Estimates, from a fitted model

For each compound: ML-estimated highest phonon frequency [cm⁻¹]; ML-estimated Young's modulus [gigapascals]
SrCa2Ge2O7: 842 85
AsRh2: 276 187
monoclinic CuS2Cl (P2_1/c): 435 33.8
BeSnAs2: 548 103
AgSe4Au: 231 42.7
Sr2FeSeO6: 765 156
Re2Co2O7: 729 224
Rb2PdI4: 196 13.0
Eu4Fe2O9: 651 150
Mg3GaN3: 748 168
NaZn: 199 21.8
Na6CuCl8: 265 29.5
BaSr2FeO4F: 663 115
TlEuO2: 447 86
Hf0.97Zr0.03C0.964: 517 444
CaMg0.7Fe0.3C2O6: 1475 113
orthorhombic NbRhS4 (Pmn2_1): 430 83
PPtSe3: 460 39.8
PMo6As4: 400 253
Ce2MgZnH4S7: 1434 60
CaReH9: 2088 50
La3CoFeS7: 381 77
SrLi2NdC2N5: 1817 85
NaAuOF2: 700 49.9